Machine-learning estimates, not calculations

{"formula": "Fm-3m Rh(110) on P2₁/m TaSe₃(10-1)", "xc": "surrogate r²SCAN+rVV10", "ideal work of separation [J m-2]": 1.51}
{"formula": "Pm-3n Nb3Au(110) on Cmcm ZrSi(010)", "xc": "surrogate r²SCAN+rVV10", "ideal work of separation [J m-2]": 3.85}
{"formula": "P42/n Nb3Si(100) on Fd-3m Y2Ti2O7(100)", "xc": "surrogate r²SCAN+rVV10", "remark": "this method failed a lab check: work of separation", "ideal work of separation [J m-2]": 1.78}
{"formula": "Fd-3m LiGa(111) on R3m NiS(02-21)", "xc": "surrogate r²SCAN+rVV10", "ideal work of separation [J m-2]": 1.54}
{"formula": "P4₂/mnm CoF₂(100) on I4₁/amd LuVO₄(110)", "xc": "surrogate r²SCAN+rVV10", "ideal work of separation [J m-2]": 1.17}
{"formula": "P-6m2 MoP(10-10) on Pm-3n W(100)", "xc": "surrogate r²SCAN+rVV10", "ideal work of separation [J m-2]": 4.77}
{"formula": "C2/c ZnSiO₃(110) on P6₃/mmc MoTe₂(0001)", "xc": "surrogate r²SCAN+rVV10", "ideal work of separation [J m-2]": 0.36}
{"formula": "Pm-3m TbMg(100) on Fm-3m LaBi(100)", "xc": "surrogate r²SCAN+rVV10", "ideal work of separation [J m-2]": 1.44}
{"formula": "Fd-3m Si(100) on R-3m KLaTe2(11-20)", "xc": "surrogate r²SCAN+rVV10", "ideal work of separation [J m-2]": 0.93}
{"formula": "R-3m RbSmS₂(10-14) on F-43m NbFeSb(110)", "xc": "surrogate r²SCAN+rVV10", "ideal work of separation [J m-2]": 1.17}
{"formula": "Pm-3m ScRh₃(111) on Fd-3m LaRh₂(111)", "xc": "surrogate r²SCAN+rVV10", "ideal work of separation [J m-2]": 3.56}
{"formula": "Pn-3m SiC2N4(110) on P63/mmc GaS(0001)", "xc": "surrogate r²SCAN+rVV10", "ideal work of separation [J m-2]": 0.05}